Estimates for ideal, clean interfaces

formula  functional  work of separation [J/m^2]
hexagonal CuAlO2(11-20) deposited on Sr2NI(10-14)  estimated r2SCAN+rVV10  0.97